Surrogate-model predictions

Task: estimate the ML-estimated HSE06 result for the Zr_In-Zn_i complex in GaInO4Zn in P2/m (ordered arrangement of the alloy atoms).
Answer: binding energy Eb for Fermi level at the conduction band minimum (positive = bound) 0.31 eV

Task: estimate the surrogate HSE06 result for the H_i-N_i complex in OZn (remark: shallow levels aren't counted).
Answer: donor ionization energy (0/+) 1.78 eV

Q: What does ML-HSE06 give for the La_Hf-S_O complex in ferroelectric orthorhombic HfO2 (remark: shallow levels aren't counted)?
A: The E(3+/5+) - E_VBM is 1.14 eV.

Q: What does surrogate r2SCAN give for interstitial H diffusion in GaN (q=-1)?
A: The migration barrier is 1.7 eV.

Q: What does ML-HSE06 give for the P_Si-N_i complex in alpha-quartz O2Si?
A: The binding energy Eb for Fermi level at the conduction band minimum (positive = bound) is 0.28 eV.

Q: What does ML-estimated HSE06 give for the Be_Al-Li_i complex in AlN?
A: The binding energy Eb for Fermi level at the valence band maximum (positive = bound) is 0.47 eV.

Task: estimate the surrogate HSE06 result for the Sn_Zn-Se_i complex in SeZn (remark: shallow levels aren't counted).
Answer: E(0/2+) - E_VBM 1.42 eV

Task: estimate the ML-predicted HSE06 result for the P_S-Zr_Mo complex in 2H-MoS2 in P63/mmc (remark: shallow levels aren't counted).
Answer: acceptor ionization energy (−/0) 0.1 eV

Task: estimate the ML-predicted r2SCAN result for interstitial Co diffusion in hexagonal La2O3 (q=+2).
Answer: migration barrier 0.92 eV

Task: estimate the estimated HSE06 result for interstitial Cl next to interstitial H in diamond-cubic Ge in Fd-3m.
Answer: binding energy Eb for (Cl_i–H_i)^× formed from Cl_i^• + H_i′ (positive = bound) 1.39 eV

Q: What does estimated HSE06 give for the Sc_Si-N_i complex in beta-N4Si3?
A: The binding energy Eb for (Sc_Si–N_i)^• formed from Sc_Si^× + N_i^• (positive = bound) is 1.51 eV.

Q: What does ML-predicted HSE06 give for the Se_P-Te_P complex in GaP?
A: The binding energy Eb for Fermi level in the middle of the gap (positive = bound) is -0.37 eV.

Task: estimate the surrogate HSE06 result for Ca migration by the interstitial mechanism in GeO2 in P42/mnm (rutile, charge +2).
Answer: migration barrier 0.44 eV

Task: estimate the ML-HSE06 result for the Sb_Sc-Zr_Sc complex in cubic O3Sc2 (remark: shallow levels aren't counted).
Answer: E(−/+) - E_VBM 4.75 eV

Q: What does surrogate r2SCAN give for diffusion of the Ta_Ti-v_Ti complex in rocksalt CTi?
A: The migration barrier is 5.49 eV.

Task: estimate the ML-predicted HSE06 result for the Mo_Ga-Sr_Ga complex in monoclinic Ga2O3.
Answer: binding energy Eb for (Mo_Ga–Sr_Ga)′ formed from Mo_Ga^× + Sr_Ga′ (positive = bound) 0.05 eV